Estimates for ideal, clean interfaces

* Ca<sub>4</sub>As<sub>2</sub>O(101)/ZnTe(100) stack: estimated r2SCAN+rVV10 work of separation 0.97 J/m²
* TlI(010)/hexagonal CdS(10-10) stack: estimated r2SCAN+rVV10 work of separation 0.36 J/m²
* Cs(100)/V(100) stack: estimated r2SCAN+rVV10 work of separation 0.67 J/m²
* Hf<sub>2</sub>Te(001)/AgAlTe<sub>2</sub>(110) stack: estimated r2SCAN+rVV10 (remark: this method failed a lab check: work of separation) work of separation 0.65 J/m²
* Ti<sub>2</sub>AlN(0001)/YF<sub>3</sub>(010) stack: estimated r2SCAN+rVV10 (remark: this method failed a lab check: work of separation) work of separation 0.97 J/m²
* Cmcm CaAg(111) on P63/mmc Cd(10-10): estimated r2SCAN+rVV10 work of separation 1.57 J/m²
* Lu(0001)/t-HfO<sub>2</sub>(101) stack: estimated r2SCAN+rVV10 (remark: this method failed a lab check: work of separation) work of separation 2.57 J/m²
* Pm-3m NdZn(100) on Pnma SrRuO3(010): estimated r2SCAN+rVV10 work of separation 4.83 J/m²
* SrPd<sub>5</sub>(11-21)/NiS(11-20) stack: estimated r2SCAN+rVV10 work of separation 2.08 J/m²
* WC(10-10)/ZnAl<sub>2</sub>O<sub>4</sub>(111) stack: estimated r2SCAN+rVV10 (remark: this method failed a lab check: work of separation) work of separation 1.56 J/m²
* GeAsSe(001)/CaSb<sub>2</sub>O<sub>6</sub>(10-12) stack: estimated r2SCAN+rVV10 work of separation 0.36 J/m²
* P63/mmc NbSe2(0001) on Pnma PtSi(100): estimated r2SCAN+rVV10 work of separation 1.15 J/m²
* PdHg(101)/B(10-11) stack: estimated r2SCAN+rVV10 (remark: this method failed a lab check: work of separation) work of separation 2.51 J/m²
* Pt(100)/KMgH<sub>3</sub>(110) stack: estimated r2SCAN+rVV10 (remark: this method failed a lab check: work of separation) work of separation 2.48 J/m²
* Au(111) on V2C(111) (ζ-Fe2N structure): estimated r2SCAN+rVV10 (remark: this method has passed no lab check, and failed one on pairs that react) work of separation 2.91 J/m²
* Pnma Sr3SiO(010) on I23 Bi12SiO20(100): estimated r2SCAN+rVV10 work of separation 1.5 J/m²
* In(101)/Hf<sub>5</sub>Si<sub>3</sub>(0001) stack: estimated r2SCAN+rVV10 work of separation 2.55 J/m²
* Pm-3m YMg(110) on Fd-3m HfMo2(111): estimated r2SCAN+rVV10 work of separation 3.47 J/m²
* BaMoO<sub>3</sub>(100)/cubic C(100) stack: estimated r2SCAN+rVV10 (remark: this method failed a lab check: work of separation) work of separation 3.7 J/m²
* K<sub>3</sub>As(0001)/ZnTiO<sub>3</sub>(0001) stack: estimated r2SCAN+rVV10 work of separation 1.04 J/m²
* SrMg<sub>2</sub>Bi<sub>2</sub>(10-11)/Er<sub>2</sub>O<sub>2</sub>Se(01-11) stack: estimated r2SCAN+rVV10 work of separation 0.74 J/m²
* LaBi(100)/PmPo(100) stack: estimated r2SCAN+rVV10 work of separation 1.41 J/m²
* Pm-3m BaNbO3(100) on P-3m1 Co2AlSi2(0001): estimated r2SCAN+rVV10 work of separation 1.97 J/m²
* P4/nmm SnO(001) on I4/mmm Bi2O2Se(103): estimated r2SCAN+rVV10 work of separation 0.41 J/m²
* YZn(111)/Li(100) stack: estimated r2SCAN+rVV10 work of separation 1.59 J/m²
* TbAs(100)/LuPO<sub>4</sub>(110) stack: estimated r2SCAN+rVV10 (remark: this method failed a lab check: work of separation) work of separation 0.69 J/m²
* t-HfO<sub>2</sub>(001)/RbAlF<sub>4</sub>(001) stack: estimated r2SCAN+rVV10 work of separation 0.17 J/m²
* Sr(001)/TiO2-terminated SrTiO<sub>3</sub>(001) interface: estimated r2SCAN+rVV10 (remark: this method failed a lab check: a work of adhesion's change between two substrates) work of separation 1.94 J/m²
* TaAs(103)/Rh(100) stack: estimated r2SCAN+rVV10 work of separation 3.77 J/m²
* Ca(001)/Ti-terminated TiB<sub>2</sub>(0001) interface: estimated r2SCAN+rVV10 (remark: this method has passed no lab check, and failed one on pairs that react) work of separation 2.05 J/m²
* P-3m1 AgScSe2(10-12) on I4/mmm Sr3Ti2O7(001): estimated r2SCAN+rVV10 work of separation 1.04 J/m²
* TaSe<sub>3</sub>(10-1)/SrZn<sub>2</sub>P<sub>2</sub>(0001) stack: estimated r2SCAN+rVV10 (remark: this method failed a lab check: work of separation) work of separation 0.37 J/m²